Properties predicted by machine learning for real and hypothetical materials.

Within ML-r2SCAN+rVV10 with HSE06 band edges, the Ni(111)–TeO2(101) interface is found to have an electron barrier height of 1.76 eV.
The (111) surface of Y4N3 (Cc) was studied in ML-BEEF-vdW, on RPBE's structures, where its CO adsorption energy (BEEF-vdW) equals -2.61 eV.
ZnCoPdO4 (Imma) was studied in ML-HSE06, where its estimated Eg equals 1.25 eV.
Pnma YScO3(001) on F-43m InP(110) was studied in ML-r2SCAN+rVV10 (remark: this method failed a lab check), where its work of separation per unit area equals 1.28 J m-2.
Within ML-r²SCAN, a neutral N-site vacancy (V_N) in Ti3TlN (C2/m) (N-rich) is found to have a formation energy E_f of 4.41 eV.
The (11-20) surface of AlZnIr2Pd5 (P3m1) was studied in ML-r²SCAN, where its E_vac − EF equals 4.95 eV.
Within ML-r2SCAN with HSE06 band edges, Si(111) covered by Pt2Sn3 (remark: this method failed a lab check) is found to have an electron barrier height of 0.72 eV.
InAlAs2(001) covered by YIr was studied in ML-r²SCAN, where its interface energy E_int equals -0.26 J m-2.